Within ML-r²SCAN+rVV10, Fr6Co2HgTe3Cl18 (No. 3) is found to have a mean electron effective mass of 2.63 m_e. Within ML-r²SCAN with HSE06 band edges, Sn on diamond(111) (remark: this method failed a lab check) is found to have an electron barrier of 4.16 eV.